A fitted model's guesses for possibly hypothetical materials (not first-principles results)

ML-r2SCAN with HSE06 band edges predicts that an oxygen vacancy defect (Vac$_\text{O}$) in C$_{13}$H$_{17}$NO$_2$S in No. 2 (in the growth regime where the defect forms most readily) (remark: further charges may be stable) has an E$_{form}$ (E$_F$ at midgap) of 0.5 eV.

ML-r2SCAN+rVV10 with HSE06 band edges predicts that a tellurium vacancy defect (Vac$_\text{Te}$) in Ge$_4$TeSe$_3$ in No. 160 (in the growth regime where the defect forms most readily) (remark: further charges may be stable) has an E$_{form}$ (E$_F$ at midgap) of 1.3 eV.

ML-r2SCAN with HSE06 band edges gives a bismuth-on-magnesium antisite (Bi$_\text{Mg}$) in MgBiPO$_5$ in No. 14 (in the growth regime where the defect forms most readily) (remark: further charges may be stable) an E$_{form}$ (E$_F$ at midgap) of 0.8 eV.

ML-r2SCAN with HSE06 band edges predicts that chlorine substituting for oxygen (Cl$_\text{O}$) in ZrO$_2$ in No. 61 (in the growth regime where the defect forms most readily) (remark: further charges may be stable) has an E$_{form}$ (E$_F$ at midgap) of 0.7 eV.

ML-r2SCAN with HSE06 band edges gives an indium-on-barium antisite (In$_\text{Ba}$) in InCuBaP$_2$ in No. 12 (in the growth regime where the defect forms most readily) (remark: further charges may be stable) an E$_{form}$ (E$_F$ at midgap) of 1.2 eV.

an ML model of the study of a defect (r2SCAN, against HSE06's band edges, with one trapped carrier's self-interaction removed) predicts that I on Bi's site in Ca2Bi2O5 in P21/c (remark: further charges may be stable) has an energy of formation of the defect with the Fermi energy at the gap centre, in the growth limit that favours it of 2.2 eV.

ML-r2SCAN+rVV10 with HSE06 band edges predicts that tin substituting for indium (Sn$_\text{In}$) in InAgSe$_2$ in No. 122 (in the growth regime where the defect forms most readily) (remark: further charges may be stable) has an E$_{form}$ (E$_F$ at midgap) of 0.2 eV.

ML-r2SCAN+rVV10 with HSE06 band edges gives manganese substituting for zinc (Mn$_\text{Zn}$) in Zn$_4$TeSe$_3$ in No. 215 (in the growth regime where the defect forms most readily) (remark: further charges may be stable) an E$_{form}$ (E$_F$ at midgap) of 0.0 eV.